Estimates for ideal, clean interfaces

[ML-predicted r²SCAN+rVV10] P42/m PdS(001) on Pmn21 Te2SO7(010): work of separation = 0.24 J m-2
[ML-predicted r²SCAN+rVV10] I4/mmm In(001) on Fm-3m YH2(111): work of separation = 1.24 J m-2
[ML-predicted r²SCAN+rVV10] Cmcm NiB(111) on I41/amd Sn(110): work of separation = 1.79 J m-2
[ML-predicted r²SCAN+rVV10] TaSi₂ (0001) [P6₄22]/LaSeF (10-14) [P6₃/mmc] junction (remark: this method failed a lab check: work of separation): work of separation = 1.34 J m-2
[ML-predicted r²SCAN+rVV10] Ta₂Ni (211) [I4/mcm]/MoSi₂ (001) [I4/mmm] junction: work of separation = 4.42 J m-2
[ML-predicted r²SCAN+rVV10] ZrN (100) [Fm-3m]/AgBr (100) [Fm-3m] junction (remark: this method failed a lab check: work of separation): work of separation = 1.21 J m-2
[ML-predicted r²SCAN+rVV10] Nb₃Si₂ (111) [P4/mbm]/Pt₃Si (11-1) [C2/m] junction: work of separation = 4.23 J m-2
[ML-predicted r²SCAN+rVV10] ZrH₂ (101) [I4/mmm]/SrHfO₃ (010) [Pnma] junction (remark: this method failed a lab check: work of separation): work of separation = 1.36 J m-2
[ML-predicted r²SCAN+rVV10] Sn (100) [I4₁/amd]/WC (10-11) [P-6m2] junction: work of separation = 2.69 J m-2
[ML-predicted r²SCAN+rVV10] Pm-3m YMg(100) on P63/mmc Hf(0001): work of separation = 2.64 J m-2
[ML-predicted r²SCAN+rVV10] Fm-3m ScB12(110) on Pm-3m Sc3InN(110): work of separation = 3.54 J m-2
[ML-predicted r²SCAN+rVV10] Ir (111) [Fm-3m]/CaO (100) [Fm-3m] junction (remark: this method failed a lab check: work of separation): work of separation = 1.16 J m-2
[ML-predicted r²SCAN+rVV10] Fm-3m Ag(110) on P6/mmm YGa2(10-11): work of separation = 2.12 J m-2
[ML-predicted r²SCAN+rVV10] Na (100) [Im-3m]/Sc₂Si₂O₇ (010) [C2/m] junction (remark: this method failed a lab check: work of separation): work of separation = 0.81 J m-2
[ML-predicted r²SCAN+rVV10] MnAl (001) [P4/mmm]/SrTl (110) [Pm-3m] junction: work of separation = 1.82 J m-2
[ML-predicted r²SCAN+rVV10] I4/mmm Pt2Si(100) on P-3m1 Ti2O(0001): work of separation = 4.79 J m-2